Predictions of a model fitted to DFT (not calculations):

## tetragonal Al2Rh2Eu (space group I4/mmm), neutral point defect V_Al, under aluminum-rich conditions
ML-r²SCAN results
E_f: 2.97 eV

## orthorhombic ZnIn3Ca4 (space group Pmm2), neutral point defect V_Zn, under zinc-rich conditions
ML-r²SCAN+rVV10 results
E_f: 0.82 eV

## cubic AlPdCo2 (space group F-43m), neutral point defect V_Co, under cobalt-rich conditions
ML-r²SCAN results
E_f: 0.69 eV

## tetragonal In3LiP2S2 (space group P-4m2), neutral point defect V_S, under sulfur-rich conditions
ML-r²SCAN results
E_f: 2.96 eV

## orthorhombic TiMnCu6SiPd7 (space group Immm), neutral point defect V_Pd, under palladium-rich conditions
ML-r²SCAN results
E_f: 1.58 eV

## LaAuAl (space group Pnma), neutral La vacancy, La-rich
ML-r²SCAN results
E_f: 2.69 eV

## rhombohedral MoBa3O6 (space group R-3), neutral point defect V_O, under oxygen-rich conditions
ML-r²SCAN results
E_f: 4.75 eV

## monoclinic Cu3SrPb2F14 (space group C2/c), neutral point defect V_Cu, under copper-rich conditions
ML-r²SCAN results
E_f: 3.47 eV

## monoclinic ordered RuSe1.5S0.5 (space group P21), neutral point defect V_S, under sulfur-rich conditions
ML-r²SCAN+rVV10 results
E_f: 3.71 eV

## hexagonal TcBaGeO4 (space group P6322), neutral point defect V_O, under oxygen-rich conditions
ML-r²SCAN results
E_f: 3.97 eV

## cubic ordered PdHf0.5Ti0.5 (space group Fm-3m), neutral point defect V_Pd, under palladium-rich conditions
ML-r²SCAN results
E_f: 1.93 eV

## C12H28O4P2S4 (space group P-1), neutral S vacancy, S-rich
ML-r²SCAN results
E_f: 1.07 eV

## hexagonal SnIrZr (space group P-62m), neutral point defect V_Sn, under tin-rich conditions
ML-r²SCAN results
E_f: 2.15 eV

## Cd2PS3N (space group Pnma), neutral Cd vacancy, Cd-rich
ML-r²SCAN results
E_f: 3.19 eV

## orthorhombic BiYS3 (space group Pnma), neutral point defect V_S, under sulfur-rich conditions
ML-HSE06 results
E_f: 2.37 eV

## cubic PdK2Cl6 (space group Fm-3m), neutral point defect V_K, under potassium-rich conditions
ML-r²SCAN results
E_f: 6.03 eV

## PdF (space group Pm-3m), neutral Pd vacancy, Pd-rich
ML-r²SCAN results
E_f: -0.02 eV

## tetragonal HfInScS5 (space group I41md), neutral point defect V_S, under sulfur-rich conditions
ML-r²SCAN results
E_f: 2.31 eV

## hexagonal Rh3ZrP4 (space group P63/m), neutral point defect V_Rh, under rhodium-rich conditions
ML-r²SCAN results
E_f: 1.73 eV

## Ti2SiC MAX phase, neutral point defect V_Si, under silicon-rich conditions
ML-r²SCAN results
E_f: 2.14 eV

## monoclinic Al2Ba3SiS28 (space group P21), neutral point defect V_Al, under aluminum-rich conditions
ML-r²SCAN results
E_f: 4.65 eV

## tetragonal Zn12Al3Ti (space group P4/mmm), neutral point defect V_Al, under aluminum-rich conditions
ML-r²SCAN results
E_f: 0.43 eV

## tetragonal MgRu3Ta2 (space group P4/mmm), neutral point defect V_Ru, under ruthenium-rich conditions
ML-r²SCAN results
E_f: 2.51 eV

## TiAlO(PO4) (space group P21/c), neutral O vacancy, O-rich
ML-r²SCAN+U results
E_f: 5.53 eV